# A fitted model's guesses for materials that may not exist (not first-principles results)

ML-HSE06 with spin–orbit coupling run on In0.875Al0.125As/GaAs0.875Sb0.125 on AlAs0.375Sb0.625(001) (remark: this method failed a lab check) finished: valence band step from GaAs0.875Sb0.125 to In0.875Al0.125As = -0.34 eV